Calculated results with some random noise added

monoclinic HfO₂ (P2₁/c), carbon–carbon complex (CO–CO) / approximate HSE06 (remark: C_O–C_O(+8) may not be converged; C_O–C_O(+6) may not be converged; the host may rearrange around C_O–C_O(+8); a level of C_O–C_O may be missing) / transition level below conduction band (+8/+6) 4.9 eV